ML estimates (not simulated directly):

compound  symmetry  case  functional  result
trigonal Hf₄ZnAgPN  P3̄m1  -  ML-DFT-r2SCAN  mean interband ε2 from 800 to 2500 nm 35.3
monoclinic Dy₆Y₂SSe₃  C2/m  -  ML-r²SCAN+rVV10  Young's modulus 96 GPa
orthorhombic Al₂ZrO₅  Cmcm  for T = 300 K  ML-DFT-r2SCAN  heat capacity weighted anharmonic linewidth percent of frequency 2.95
Y2Mo3O12  C2/c  at 300 K  ML-DFT-r2SCAN  median lifetime (heat carriers) 2.39 ps
trigonal Sr₂Mn₄TlAgO₁₀  P3m1  -  ML-r²SCAN+U  hole mass (in the ab plane) 4.7 m_e
orthorhombic K₂TeOF₄  Cmcm  -  ML-r²SCAN with spin–orbit coupling  conduction spin splitting 0.0 meV
hexagonal Hf₂AlVGa₃Sn  P6₃/mmc  -  ML-DFT-r2SCAN  interband ε2 (2 eV) 24.1
monoclinic GaTiAsO₆  Pc  -  ML-r²SCAN+rVV10  distance to the next conduction band 0.64 eV
LaAsO4  I41/amd  -  ML-DFT-r2SCAN  gap slope with pressure 44 meV/GPa
tetragonal CaSb₂O₆ (calcium metaantimonate)  P4₂/mnm  for T = 300 K  ML-DFT-r2SCAN  median free path (heat carriers) 63 nm
C14H13YBrN5Se4  P21/m  -  ML-r²SCAN with spin–orbit coupling  conduction spin splitting 0.0 meV
monoclinic NbZnSi₂Ag  Cm  -  ML-DFT-r2SCAN  interband ε2 (1.25 eV) 23.5
SrPd2Bi  Pmmn  -  ML-r²SCAN+rVV10  states at the Fermi level 0.461 per eV per atom
tetragonal CsNa₂AsS₄  I4̄2m  -  ML-r²SCAN+rVV10  estimated least direct gap 2.42 eV
monoclinic C₂H₇B₇P₂ICl(111̄)  P2₁/c  from the bulk band edges  ML-r²SCAN+rVV10  electron affinity 2.70 eV
monoclinic ScInMo₃O₁₂  C2/c  for T = 300 K  ML-DFT-r2SCAN  isochoric heat capacity 1.93 MJ/(m³ K)